W2Ni5SiB2 [P4/mbm], neutral W vacancy, W-rich; ML-r2SCAN meta-GGA; energy of formation 0.99 eV
La2Fe2Sn [F-43m], neutral La vacancy, La-rich; ML-r2SCAN meta-GGA; energy of formation 1.42 eV
Sn3Pa2Se8 [#12], neutral missing protactinium atom, Pa-rich chemical potentials; ML-r2SCAN+rVV10; energy of formation 5.64 eV
L12 AgPd3, neutral missing silver atom, Ag-rich chemical potentials; ML-r2SCAN meta-GGA; energy of formation 1.52 eV